Output of a DFT surrogate for known or invented materials

Crystal, Space group, Case, Theory, Remark, Result
Si0.94Al0.06OxNy glass (N/(N+O) = 0.24), -, -, ML-r2SCAN with HSE06's shift, a learned potential made the glass; this method failed a lab check, estimated Tauc bandgap Eg 5.75 eV
Au2B, Fddd, (101) surface, ML-r²SCAN, -, surface energy 0.73 J/m²
SrMg5P4, No. 164, P_Sr center, ML-HSE, further charges may be stable, (0/+1) donor level above the valence band 0.84 eV
Sr2NiRh3Si4, P-4m2, -, ML-r²SCAN, -, E_f -0.79 eV per atom
PbBiO2Br, No. 62, -, ML-HSE, -, E_f -1.12 eV per atom
WSi2/Ge (110) interface, -, -, ML-r²SCAN, -, interfacial energy γ 1.78 J/m²
CaLa2Ni4Ge6Rh2, No. 26, -, ML-r²SCAN, -, estimated band gap 0.00 eV
InRuTiO6, No. 149, -, ML-r²SCAN, without LO-TO splitting, ω_max(Γ) 724 1/cm
V2CS2, P-3m1, -, ML-r²SCAN, -, estimated band gap 0.00 eV
"cubic TaC (100) deposited on Chevrel-phase Mo3Te4 (10-11), coincidence cell 2", -, -, ML-r2SCAN+rVV10, this method failed a lab check, work of separation 0.99 J/m²
Zn0.5Cd0.5Se/InAs on Zn0.875Cd0.125Se(001), -, -, ML-HSE06 + spin-orbit coupling, this method failed a lab check, electron barrier from Zn0.5Cd0.5Se into InAs -0.38 eV
Ba3Ag2As2Se7, P21, -, ML-r2SCAN+rVV10, -, average electron effective mass 0.70 mₑ